Properties predicted by machine learning for known or invented materials (not calculations).

With ML-r2SCAN meta-GGA, we obtain for the (201) surface of Li4Yb3Si2N6 (space group C2/m) a workfunction of 2.42 eV.